## a-Si<sub>19.8</sub>Al<sub>16.7</sub>Ca<sub>3.2</sub>O<sub>45.2</sub>N<sub>15.1</sub>
ML-r2SCAN+rVV10 results
remark: a learned potential made the glass
mass density: 2.8 g/cm3

## amorphous arsenic-tellurium-sulfur (13 at.% As, 14 at.% Te and 73 at.% S)
ML-r2SCAN+rVV10 results
remark: a learned potential made the glass
mass density: 3.0 g/cm3

## amorphous indium-arsenic-tellurium-selenium (13 at.% In, 12 at.% As, 11 at.% Te and 64 at.% Se)
ML-r2SCAN+rVV10 results
remark: a learned potential made the glass
mass density: 4.9 g/cm3

## amorphous Al/Ti-doped SiO<sub>2</sub> (16 cation % Al and 5 cation % Ti)
ML-r2SCAN+rVV10 results
remark: a learned potential made the glass
mass density: 2.3 g/cm3

## amorphous Zn38Ga36S26 oxide
ML-r2SCAN+rVV10 results
remark: a learned potential made the glass
mass density: 4.4 g/cm3

## amorphous W44B44Co12
ML-DFT (r2SCAN) results
remark: a learned potential made the glass
mass density: 14.1 g/cm3

## amorphous tantalum-selenium (18 at.% Ta and 82 at.% Se)
ML-r2SCAN+rVV10 results
remark: a learned potential made the glass
mass density: 5.3 g/cm3

## amorphous Ge33Te43Se24
ML-r2SCAN+rVV10 results
remark: a learned potential made the glass
mass density: 5.0 g/cm3

## amorphous Fe41B25Ni27Ta7
ML-DFT (r2SCAN) results
remark: a learned potential made the glass
mass density: 8.7 g/cm3

## amorphous gallium-silicon-antimony-tellurium (19 at.% Ga, 16 at.% Si, 14 at.% Sb and 51 at.% Te)
ML-r2SCAN+rVV10 results
remark: a learned potential made the glass
mass density: 5.0 g/cm3

## amorphous Al51Nb41Zr8 oxide
ML-r2SCAN+rVV10 results
remark: a learned potential made the glass
mass density: 4.1 g/cm3

## amorphous Si36S23Ta41
ML-r2SCAN+rVV10 results
remark: a learned potential made the glass
mass density: 9.2 g/cm3

## amorphous molybdenum-nickel-cobalt-silicon alloy (64 at.% Mo, 19 at.% Ni, 5 at.% Co and 12 at.% Si)
ML-DFT (r2SCAN) results
remark: a learned potential made the glass
mass density: 9.2 g/cm3

## a-Si-K-P-Na-O (cation ratio Si:K:P:Na = 73:14:9:4)
ML-r2SCAN+rVV10 results
remark: a learned potential made the glass
mass density: 2.2 g/cm3

## amorphous Si48Ca33Al19 oxynitride with 23% N
ML-r2SCAN+rVV10 results
remark: a learned potential made the glass
mass density: 2.8 g/cm3

## a-In-Zn-W-O (cation ratio In:Zn:W = 47:33:20)
ML-r2SCAN+rVV10 results
remark: a learned potential made the glass
mass density: 6.7 g/cm3